Approximate values from a learned model for possibly hypothetical materials (not first-principles results)

Crystal  Method  Remark  ΔEf [eV per atom]
melt-quenched amorphous Si₅₁H₃₉Fe₁₀ (1.806 g/cc)  ML-r2SCAN+rVV10  a learned potential made the glass  0.08